# Surrogate-model predictions for real and hypothetical materials (not first-principles results)

| compound | symmetry | case | theory | remark | acceptor ionization energy (0/−) [eV] |
|---|---|---|---|---|---|
| Ge2TeSe | R3m | interstitial Cu | ML-r²SCAN+rVV10 with HSE06 band edges | further charges may be stable | 0.20 |